# Output of a DFT surrogate for materials that may not exist (not simulated directly)

formula	functional	remark	electron Schottky barrier [eV]
ZrB2 on a 4H-SiC (000-1) substrate	ML-r²SCAN with HSE06 band edges	this method failed a lab check	0.40
Co2Si on a Si (110) substrate, with interfacial Er	ML-r²SCAN with HSE06 band edges	this method failed a lab check; 4f levels left out	0.30
Ti2In5 on a Ge (111) substrate	ML-r²SCAN with HSE06 band edges	this method failed a lab check	0.60
Nb3Ge on an AlGaN2 (0001) substrate	ML-r²SCAN with HSE06 band edges	this method failed a lab check	1.28
Ti3Ga on a Si (110) substrate	ML-r²SCAN with HSE06 band edges	this method failed a lab check	0.31
YAs on GaN(000-1)	ML-r²SCAN with HSE06 band edges	this method failed a lab check	0.73
PtPb4 on an AlGaN2 (10-10) substrate	ML-r²SCAN with HSE06 band edges	this method failed a lab check	2.12
MgAu on an AlN (000-1) substrate	ML-r²SCAN with HSE06 band edges	this method failed a lab check	2.46
ZrAl3 on AlSb(001)	ML-r²SCAN with HSE06 band edges	this method failed a lab check	0.88
Pt2Ga3 on a GaAs (100) substrate	ML-r²SCAN with HSE06 band edges	this method failed a lab check	0.74
CoSn2 on an InAlP2 (110) substrate	ML-r²SCAN with HSE06 band edges	this method failed a lab check	1.15
ZrIr3 on an AlGaN2 (10-10) substrate	ML-r²SCAN with HSE06 band edges	this method failed a lab check	2.11
HfC on a ZnO (000-1) substrate	ML-r²SCAN with HSE06 band edges	this method failed a lab check	0.07
V on a β-Ga2O3 (001) substrate	ML-r²SCAN with HSE06 band edges	this method failed a lab check	-0.04
YIr on AlGaSb2(001)	ML-r²SCAN with HSE06 band edges	this method failed a lab check	0.24
HfGa3 on a GaN (10-10) substrate	ML-r²SCAN with HSE06 band edges	this method failed a lab check	0.55